Values estimated by a neural network for materials that may not exist (not simulated directly):

## amorphous SiO2/HfO2 stack with an oxide layer whose cations are 50% lithium and 50% rubidium
ML-r2SCAN results
remark: a learned potential made the glass; this method failed a lab check; the HfO2 is largely crystalline
threshold shift: -1.61 V

## amorphous Hf2Tm2O7 on Ge
ML-r2SCAN with hybrid band edges results
remark: a learned potential made the glass; this method failed a lab check; 4f levels left out
electron barrier: 2.8 eV

## interface of β-Al0.25In0.5Ga1.25O3 with β-AlGaO3 (substrate: β-Ga2O3(001))
an ML model of a dielectric-dependent hybrid+SOC results
remark: this method failed a lab check
hole barrier from the first layer into the second: 0.3 eV

## interface between V(110) and LaGaO3(120)
ML-r2SCAN+rVV10 results
remark: this method failed a lab check
work of separation: 2.9 J/m²

## Au2Bi on top of 6H-SiC(0001)
ML-r2SCAN results
interface energy: 1.2 J/m²

## Be2SeS (I-42d, no. 122), Li substituting for Be
an ML model of the study of a defect (r2SCAN, against HSE06's band edges, with one trapped carrier's self-interaction removed) results
remark: further charges may be stable
defect's formation energy in mid-gap, under the growth that favours it: 0.4 eV

## BaSr2MoN4 (Pmn21)
ML-HSE06 results
electronic permittivity: 4.7

## Dy2FeAg (Fm-3m)
ML-PBEsol results
phonon-limited resistivity at 300 K: 30 μΩ cm

## Ag3AsS4(010) covered by TiO2(100) [P4_2/mnm]
ML-r2SCAN+rVV10 results
remark: this method failed a lab check
work of separation: 0.3 J/m²

## Rh(111) on Ta-ended Ta2B(001) (CuAl2 structure)
ML-r2SCAN+rVV10 results
remark: this method failed a lab check
work of separation: 6.1 J/m²

## AuBe2 (I4/mmm), (102) surface
ML-r2SCAN results
surface energy: 1.2 J/m2

## (001)-oriented MgAg2SiTe4 surface (I-42m, no. 121), from the bulk band edges
ML-HSE06 results
ionization energy: 5.1 eV

## Mg3Rb6Ge2S13 (P-1, no. 2)
ML-HSE06 results
estimated band gap: 3.3 eV

## Al(100)/BeAl2Te4(100) [I-4] stack
ML-r2SCAN+rVV10 with HSE06 band edges results
remark: this method failed a lab check
electron barrier: 1.1 eV

## CoBa2F6 (Cmce, no. 64), S substituting for F, in the growth that favours it most
ML-r2SCAN with HSE06 band edges results
remark: further charges may be stable
formation energy with Fermi level in mid gap: 2.1 eV

## (311)-oriented AlHfFe2 surface (Fm-3m, no. 225)
ML-r2SCAN results
work function: 3.7 eV